According to ML-DFT (r2SCAN), Sr<sub>3</sub>ZnON<sub>2</sub> in P4/mmm has a polaronic hole mass of 1.8 mₑ.